Estimated by a model fitted to DFT

Task: estimate the ML-r²SCAN+rVV10 result for Sb2TeSe2 (0001) [R3m] with a Nb2O5 (100) [C2/c] overlayer.
Answer: work of separation 0.31 J/m²

Q: What does ML-r²SCAN+rVV10 give for PtO2 (010) [Pnnm] with a Zr5Ge3 (10-10) [P6_3/mcm] overlayer (remark: this method failed a lab check: work of separation)?
A: The work of separation is 5.9 J/m².

Task: estimate the ML-r²SCAN+rVV10 result for CoSn2 (100) [I4/mcm] with an AuZn (100) [Pm-3m] overlayer.
Answer: work of separation 1.98 J/m²

Q: What does ML-r²SCAN+rVV10 give for MgB7 (010) [Imma] with a ZrIr3 (100) [Pm-3m] overlayer (remark: this method failed a lab check: work of separation)?
A: The work of separation is 3.48 J/m².

Q: What does ML-r²SCAN+rVV10 give for P-3m1 HfS2(0001) on R-3m CaCN2(11-20)?
A: The work of separation is 0.38 J/m².

Q: What does ML-r²SCAN+rVV10 give for K2Se3 (110) [Cmc2_1] with a GaN (10-10) [P6_3mc] overlayer?
A: The work of separation is 0.62 J/m².

Task: estimate the ML-r²SCAN+rVV10 result for Ba3P2O8 (0001) [R-3m] with a LaRh2 (111) [Fd-3m] overlayer (remark: this method failed a lab check: work of separation).
Answer: work of separation 1.26 J/m²

Task: estimate the ML-r²SCAN+rVV10 result for Pm-3m RuAl(100) on I4/m Nb21S8(110).
Answer: work of separation 5.56 J/m²